Machine-learning estimates, not calculations

HoTe(100) [Fm-3m] on SrZrO3(100) [Pm-3m] by ML-r2SCAN+rVV10 (remark: this method failed a lab check: work of separation) -> work of separation 1.36 J/m²